These calculated values have been blurred a little, so none is exact

crystal & symmetry & system & theory & remark & result \\
\hline
ordered Hf₀.₅Zr₀.₅O₂ & Pc, no. 7 & (Al(Hf)–Hᵢ) defect complex, ordered alloy & approximate HSE06 & - & binding energy E_b (neutral defects, positive = bound) 5.5 eV \\
baddeleyite-type HfO₂ & - & (C(O)–Sn(Hf)) defect complex & approximate HSE06 & the host may rearrange around C_O–Sn_Hf(+6); C_O–Sn_Hf(+6) may not be converged & ε(6+/4+) − E_v 2.16 eV \\
wurtzite GaN & P63mc & As on N's site next to O on N's site & approximate HSE06 & - & binding energy E_b (neutral defects, positive = bound) 0.28 eV \\
theta-Al₂O₃ & - & (F(O)–Mg(Al)) defect complex & approximate HSE06 & - & binding energy E_b ((F(O)–Mg(Al))[+] formed from F(O)[+] + Mg(Al)[0], positive = bound) 0.79 eV \\